Predictions of a model fitted to DFT for materials that may not exist:

ML-DFT (PBEsol) predicts that Sr2FeMgSi2 (Fmmm) has a room-temperature resistivity of 117 μΩ cm.
ML-r2SCAN meta-GGA gives the Co_Mn + Mn_Co antisite pair in MnFe2CoAl4 (P4/mmm) (charge: 0) a ΔE for site exchange of a nearby atom pair of 0.23 eV.
ML-r2SCAN meta-GGA predicts that the (0001) surface of NbReSi (P-62m) has a work function of 4.20 eV.
ML-r²SCAN+rVV10 with HSE06 band edges predicts that the orthorhombic Na2PtO2(011)/cubic PbTe(100) heterojunction has a band offset VBM(Na2PtO2) − VBM(PbTe) of 0.08 eV.
ML-r2SCAN meta-GGA predicts that largely disordered PbTi on amorphous Al2O3 with 7 O/nm² between them (remark: a learned potential made the glass; this method failed a lab check) has an eWF of 4.42 eV.
ML-r2SCAN meta-GGA gives Ca3Al3Ge2SbO14 (P321) (remark: without LO-TO splitting) a top zone-centre optical mode of 891 cm-1.
ML-DD-RSH-CAM predicts that Fe substituting for S (Fe_S) in BaZnSnS4 (Fdd2) (remark: further charges may be stable) has a (0/−) defect level above the top of the valence band of 3.20 eV.
ML-r²SCAN with HSE06 band edges predicts that FeGe on AlN(10-10) (remark: this method failed a lab check) has a Schottky barrier height for electrons of 2.45 eV.